Approximate values from a learned model for possibly hypothetical materials (not calculations).

Task: estimate the ML-r2SCAN result for tetragonal VMn<sub>2</sub>Si (P4/mmm).
Answer: imaginary part of the relative permittivity at 633 nm 31.4

Task: estimate the ML-r2SCAN result for trigonal Zr<sub>9</sub>Ag<sub>4</sub>As<sub>3</sub>Au<sub>8</sub> (P-3m1).
Answer: imaginary part of the relative permittivity at 633 nm 19.3

Q: What does ML-r2SCAN give for tetragonal GaInAu (P4/nmm)?
A: The imaginary part of the relative permittivity at 633 nm is 27.0.

Q: What does ML-r2SCAN give for AgAuZnAl (F-43m)?
A: The imaginary part of the relative permittivity at 633 nm is 29.4.

Task: estimate the ML-r2SCAN result for tetragonal Zn<sub>2</sub>Ir<sub>4</sub>ZrP (P4/mmm).
Answer: imaginary part of the relative permittivity at 633 nm 19.1

Task: estimate the ML-r2SCAN result for monoclinic Sn<sub>2</sub>Au<sub>3</sub>Ru<sub>2</sub> (C2/m).
Answer: imaginary part of the relative permittivity at 633 nm 19.9

Task: estimate the ML-r2SCAN result for Ca3Co2Sn7 (Cmmm).
Answer: imaginary part of the relative permittivity at 633 nm 18.1

Q: What does ML-r2SCAN give for Sc2NiIn (Fm-3m)?
A: The imaginary part of the relative permittivity at 633 nm is 10.9.

Q: What does ML-r²SCAN+rVV10 give for tetragonal SnBaSb<sub>2</sub> (P4/mmm)?
A: The imaginary part of the relative permittivity at 633 nm is 18.4.

Task: estimate the ML-r2SCAN result for monoclinic Ca<sub>14</sub>La<sub>2</sub>Ga<sub>7</sub>Ge<sub>16</sub>Rh (C2/m).
Answer: imaginary part of the relative permittivity at 633 nm 17.1

Q: What does ML-r2SCAN give for hexagonal InGaIr<sub>4</sub>C<sub>2</sub> (P-6m2)?
A: The imaginary part of the relative permittivity at 633 nm is 18.1.

Task: estimate the ML-r²SCAN+rVV10 result for tetragonal Cu<sub>12</sub>GaSb<sub>7</sub>As<sub>4</sub> (I4mm).
Answer: imaginary part of the relative permittivity at 633 nm 15.2

Task: estimate the ML-r2SCAN result for tetragonal Al<sub>3</sub>V<sub>5</sub> (I4/mcm).
Answer: imaginary part of the relative permittivity at 633 nm 24.7

Task: estimate the ML-r2SCAN result for cubic OsWHf<sub>2</sub> (Fm-3m).
Answer: imaginary part of the relative permittivity at 633 nm 13.0

Q: What does ML-r2SCAN give for SnW2Ga3 (Cmmm)?
A: The imaginary part of the relative permittivity at 633 nm is 18.4.

Q: What does ML-r2SCAN give for tetragonal Rh<sub>9</sub>TiSi<sub>2</sub> (P4/mmm)?
A: The imaginary part of the relative permittivity at 633 nm is 38.2.

Q: What does ML-r2SCAN give for triclinic AuCo<sub>2</sub>HfB (P-1)?
A: The imaginary part of the relative permittivity at 633 nm is 22.5.

Task: estimate the ML-r2SCAN result for tetragonal Zr<sub>5</sub>Hf<sub>4</sub>Mg (P4/mmm).
Answer: imaginary part of the relative permittivity at 633 nm 19.6

Q: What does ML-r2SCAN give for triclinic Ni<sub>4</sub>Ga<sub>3</sub>ZnCe<sub>4</sub> (P1)?
A: The imaginary part of the relative permittivity at 633 nm is 21.9.

Task: estimate the ML-r2SCAN result for rhombohedral Zn<sub>2</sub>Ti<sub>5</sub>C<sub>3</sub> (R-3m).
Answer: imaginary part of the relative permittivity at 633 nm 12.4

Task: estimate the ML-r2SCAN result for triclinic Tm<sub>3</sub>ZnCu<sub>2</sub>B<sub>7</sub>Ru<sub>9</sub> (P-1).
Answer: imaginary part of the relative permittivity at 633 nm 21.8

Q: What does ML-r2SCAN give for GaLa2Pt (Amm2)?
A: The imaginary part of the relative permittivity at 633 nm is 16.1.

Q: What does ML-r2SCAN give for monoclinic Al<sub>3</sub>PdY<sub>3</sub> (C2/m)?
A: The imaginary part of the relative permittivity at 633 nm is 13.7.

Task: estimate the ML-r2SCAN result for hexagonal CuDyGe (P6<sub>3</sub>/mmc).
Answer: imaginary part of the relative permittivity at 633 nm 18.0